Predictions of a model fitted to DFT:

Mn3Mg2 [R-3m] was studied in ML-r²SCAN, where its resistivity–mean free path product along the best axis equals 18.5 ×10⁻¹⁶ Ω m².